Properties predicted by machine learning for possibly hypothetical materials:

- K5NaO2S [P4/mmm]: ML-r2SCAN+rVV10 cohesive energy 2.82 eV/atom
- Sr3MgSi2O8 [C2/c]: ML-r²SCAN zero point energy 73.8 meV/atom